Surrogate-model predictions

{"compound": "TaO2(100) [P4_2/mnm]/Zr2InN(0001) [P6_3/mmc]", "method": "estimated r2SCAN+rVV10", "ideal work of separation [J m-2]": 2.95}
{"compound": "W(100) [Pm-3n]/Ti5Si3(10-10) [P6_3/mcm]", "method": "estimated r2SCAN+rVV10", "ideal work of separation [J m-2]": 5.22}
{"compound": "YRh2(110) [Fd-3m]/Cs2TeCl6(110) [Fm-3m]", "method": "estimated r2SCAN+rVV10", "remark": "this method failed a lab check: work of separation", "ideal work of separation [J m-2]": 1.79}
{"compound": "Fm-3m Co2FeAl(110) on Fm-3m MgSe(100)", "method": "estimated r2SCAN+rVV10", "remark": "this method failed a lab check: work of separation", "ideal work of separation [J m-2]": 1.01}
{"compound": "Ti2GaN(0001) [P6_3/mmc]/Ca2Pt3O8(0001) [R-3m]", "method": "estimated r2SCAN+rVV10", "remark": "this method failed a lab check: work of separation", "ideal work of separation [J m-2]": 7.85}
{"compound": "WC(10-10) [P-6m2]/VB(010) [Cmcm]", "method": "estimated r2SCAN+rVV10", "ideal work of separation [J m-2]": 6.74}
{"compound": "BaMoO3(110) [Pm-3m]/BiGaO3(001) [Pcca]", "method": "estimated r2SCAN+rVV10", "remark": "this method failed a lab check: work of separation", "ideal work of separation [J m-2]": 1.23}
{"compound": "GdVO4(100) [I4_1/amd]/SnF3(111) [Fm-3m]", "method": "estimated r2SCAN+rVV10", "ideal work of separation [J m-2]": 0.5}
{"compound": "ZrGe2(010) [Cmcm]/MoS2(0001) [P6_3/mmc]", "method": "estimated r2SCAN+rVV10", "remark": "this method failed a lab check: work of separation", "ideal work of separation [J m-2]": 1.02}
{"compound": "MgAg(110) [Pm-3m]/Ag2MoO4(110) [Fd-3m]", "method": "estimated r2SCAN+rVV10", "remark": "this method failed a lab check: work of separation", "ideal work of separation [J m-2]": 2.09}
{"compound": "PtSn(10-10) [P6_3/mmc]/BaTiO3(100) [Amm2]", "method": "estimated r2SCAN+rVV10", "remark": "this method failed a lab check: work of separation", "ideal work of separation [J m-2]": 0.97}
{"compound": "Pm-3m SrHg(100) on I4/m Hf5Te4(100)", "method": "estimated r2SCAN+rVV10", "ideal work of separation [J m-2]": 0.98}
{"compound": "R-3m Ba3P2O8(0001) on Fm-3m LiBr(110)", "method": "estimated r2SCAN+rVV10", "ideal work of separation [J m-2]": 0.27}
{"compound": "HfO2(100) [Pca2_1]/Ca3SnO(110) [Pm-3m]", "method": "estimated r2SCAN+rVV10", "ideal work of separation [J m-2]": 1.02}
{"compound": "Pm-3m TiRe(111) on P63mc MgTe(10-10)", "method": "estimated r2SCAN+rVV10", "remark": "this method failed a lab check: work of separation", "ideal work of separation [J m-2]": 2.04}
{"compound": "P6/mmm ThIr5(10-10) on Pbcn V2C(010)", "method": "estimated r2SCAN+rVV10", "ideal work of separation [J m-2]": 5.24}
{"compound": "Im-3m Li(100) on P213 FeSi(100)", "method": "estimated r2SCAN+rVV10", "remark": "this method failed a lab check: work of separation", "ideal work of separation [J m-2]": 2.26}
{"compound": "CaZn2P2(0001) [P-3m1]/Ge(100) [Fd-3m]", "method": "estimated r2SCAN+rVV10", "ideal work of separation [J m-2]": 0.95}
{"compound": "Nd2S3(101) [Pnma]/SrHBr(001) [P4/nmm]", "method": "estimated r2SCAN+rVV10", "ideal work of separation [J m-2]": 0.33}
{"compound": "La(111) [Fm-3m]/BaO2H2(001) [P2_1/c]", "method": "estimated r2SCAN+rVV10", "remark": "this method failed a lab check: work of separation", "ideal work of separation [J m-2]": 1.07}
{"compound": "LiZn(111) [Fd-3m]/HoHg(110) [Pm-3m]", "method": "estimated r2SCAN+rVV10", "ideal work of separation [J m-2]": 1.57}
{"compound": "Pb(111) deposited on YB6(111)", "method": "estimated r2SCAN+rVV10", "remark": "this method has passed no lab check, and failed one on pairs that react", "ideal work of separation [J m-2]": 0.73}
{"compound": "ZrN(100) [Fm-3m]/MoC(10-10) [P-6m2]", "method": "estimated r2SCAN+rVV10", "ideal work of separation [J m-2]": 3.3}
{"compound": "Fe(110) deposited on CaMoO4(001)", "method": "estimated r2SCAN+rVV10", "remark": "this method failed a lab check: a work of adhesion's change between two substrates", "ideal work of separation [J m-2]": 1.48}